Neural-network predictions for known or invented materials (not first-principles results)

BaLaCuTeSe2 (Pnma), (2 0 1) surface; ML-r2SCAN+rVV10; VBM depth below vacuum 4.4 eV